Estimates from a network trained on simulations for real and hypothetical materials:

Within ML-r2SCAN+U, Ba3MnSi2O9 (space group P-3m1) is found to have a widest phononic band gap of 53 cm^-1. Within ML-r²SCAN, LiAlTe2 (space group Pna21) is found to have a widest phononic band gap of 91 cm^-1. Within ML-r²SCAN, PtSiS (space group P213) is found to have a widest phononic band gap of 87 cm^-1. V2Co2BaS8 (space group I4_1/acd) was studied in ML-r2SCAN+U, where its widest phononic band gap equals 89 cm^-1. CoFeLa2F12 (space group R-3) was studied in ML-r²SCAN, where its widest phononic band gap equals 31 cm^-1. Within ML-r²SCAN, BaTeF6 (space group P2_1/m) is found to have a widest phononic band gap of 35 cm^-1. calcium pyroarsenate (space group Imma) was studied in ML-r²SCAN, where its widest phononic band gap equals 14 cm^-1. ScTaGe2O8 (space group I-4m2) was studied in ML-r²SCAN, where its widest phononic band gap equals 124 cm^-1. HgNbMg4O7 (space group Pnma) was studied in ML-r²SCAN, where its widest phononic band gap equals 9 cm^-1. Within ML-r2SCAN+rVV10, FeMnS2 (space group P-4m2) is found to have a widest phononic band gap of 28 cm^-1. Within ML-r²SCAN, Sr2IrIn3O8 (space group P-62m) is found to have a widest phononic band gap of 16 cm^-1. Within ML-r²SCAN, BeTa4B3 (space group Amm2) is found to have a widest phononic band gap of 192 cm^-1.